P21/m HfS3(001) on top of Fd-3m C(100); ML-r2SCAN+rVV10 (remark: this method failed a lab check); separation work: 0.80 J/m²
P21/c LaTaO4(001) on P21/c La2Si2O7(011); ML-r2SCAN+rVV10 (remark: this method failed a lab check); separation work: 1.47 J/m²
Pmn21 Ag3AsS4(110) on top of P21 Te2O5(001); ML-r2SCAN+rVV10 (remark: this method failed a lab check); separation work: 0.42 J/m²
Pm-3m ScPd3(111) on top of P3121 AlPO4(0001); ML-r2SCAN+rVV10 (remark: this method failed a lab check); separation work: 2.00 J/m²
Fd-3m C(111) on top of Pnnm InS(010); ML-r2SCAN+rVV10 (remark: this method failed a lab check); separation work: 3.19 J/m²
Fm-3m Yb(100) on Pm-3m PdCu3(111); ML-r2SCAN+rVV10 (remark: this method failed a lab check); separation work: 2.61 J/m²
P63/mmc SrIn2P2(0001) on top of R-3 CaSnO3(0001); ML-r2SCAN+rVV10 (remark: this method failed a lab check); separation work: 0.79 J/m²
Fm-3m Cu(111) on Fm-3m K2SiF6(110); ML-r2SCAN+rVV10 (remark: this method failed a lab check); separation work: 0.28 J/m²
Pm-3m Ca3PN(110) on top of I4/mmm Bi2O2Se(103); ML-r2SCAN+rVV10 (remark: this method failed a lab check); separation work: 1.27 J/m²
R-3c Ti2O3(0001) on top of P-3m1 CaMg2As2(0001); ML-r2SCAN+rVV10 (remark: this method failed a lab check); separation work: 1.56 J/m²
P63/mmc LiO(0001) on top of Cm AlGa3N4(010) [wurtzite (11-20)]; ML-r2SCAN+rVV10 (remark: this method failed a lab check); separation work: 1.03 J/m²
Pm-3m Pd3Sn(100) on I41/amd TiO2(101), fit 3; ML-r2SCAN+rVV10 (remark: this method failed a lab check); separation work: 1.04 J/m²
Pm-3m MgAg(110) on Fd-3m YPt2(110); ML-r2SCAN+rVV10 (remark: this method failed a lab check); separation work: 2.61 J/m²
P4/nmm LaSF(101) on top of Fd-3m ZnCr2O4(100); ML-r2SCAN+rVV10 (remark: this method failed a lab check); separation work: 2.12 J/m²
Pm-3m YMg(100) on Pa-3 PdAs2(100); ML-r2SCAN+rVV10 (remark: this method failed a lab check); separation work: 3.25 J/m²
Pnma MoO3(100) on top of P63/mmc ZrNi3(10-10); ML-r2SCAN+rVV10 (remark: this method failed a lab check); separation work: 2.60 J/m²
C2/c YNbO4(22-1) on Fdd2 Ag2O3(110); ML-r2SCAN+rVV10 (remark: this method failed a lab check); separation work: 1.93 J/m²
P4/mmm CoPt(101) on P63/mmc Be(0001); ML-r2SCAN+rVV10 (remark: this method failed a lab check); separation work: 4.20 J/m²
P42/mnm ZnF2(100) on P-31m CaSb2O6(10-12); ML-r2SCAN+rVV10 (remark: this method failed a lab check); separation work: 1.12 J/m²
P42/mnm GeO2(110) on top of Fm-3m TaN(100), fit 2; ML-r2SCAN+rVV10 (remark: this method failed a lab check); separation work: 2.16 J/m²
Pm-3m FeCo(110) on top of C2/m Ga2O3(100), fit 2; ML-r2SCAN+rVV10 (remark: this method failed a lab check); separation work: 1.26 J/m²
Pm-3m Fe4N(110) on top of P63mc GaN(10-10); ML-r2SCAN+rVV10 (remark: this method failed a lab check); separation work: 2.78 J/m²
P-62m TaN(10-10) on top of F-43m CdS(111)A, fit 2; ML-r2SCAN+rVV10 (remark: this method failed a lab check); separation work: 2.25 J/m²
P63/mmc Li3P(0001) on top of P63/mmc Li3P(10-11); ML-r2SCAN+rVV10 (remark: this method failed a lab check); separation work: 1.15 J/m²